crystal, symmetry, system, method, remark, result
intermetallic MgAu4, I4/m, -, ML-r²SCAN, -, "ε″ (interband, 0.5 eV) 59"
Zr12Nb2In2Si14Rh35, Fm-3m, -, ML-r²SCAN, "probably metallic, and in good metals electrons carry most of the heat", "κL,min 1.10 W/(m K)"
YMg6Zr4V3Cr2, Cm, -, ML-r²SCAN, -, "ωp,min 1.32 eV"
intermetallic Sc6MgIn5, Immm, -, ML-r²SCAN, -, ρ0λ product 25.7 ×10⁻¹⁶ Ω m²
Al4Pd, Immm, -, ML-r²SCAN, -, crystallographic density Dx 4.39 g/cm3
BaLu2O4, Fd-3m, at 300 K, ML-r²SCAN, -, 90% quantile of the κL-weighted phonon frequency distribution 125 cm^-1
orthorhombic Co2Si (100)/rutile CoF2 (110), -, -, ML-r²SCAN+rVV10, -, interfacial dipole -1.47 eV
titanium dysprosium aluminum carbide (TiDy2AlC2), P63/mmc, -, ML-r²SCAN, -, worst-axis resistivity scaling figure of merit ρ0 × λ 75 ×10⁻¹⁶ Ω m²
lithium zinc fluoride (Li2ZnF6), P42/mnm, -, ML-r²SCAN+U and HSE06, -, absolute infrared intensity of the most intense band 842 km/mol
Y6GeSn5, Cmmm, -, ML-r²SCAN, -, single-crystal elastic constant C12 34 GPa
Ge2MnF6, P42/mnm, -, ML-r²SCAN+U, -, me* in the ab plane 1.01 mₑ
barium calcium iridium oxide (BaCa2IrO5), Immm, -, ML-r²SCAN, -, "lowest energy among non-FM spin configurations, referenced to FM -6 meV per magnetic atom"